Estimated by a model fitted to DFT

[ML-r2SCAN+rVV10] MoC(11-20) deposited on tetragonal YSi2(001): work of separation W_sep = 3.48 J m-2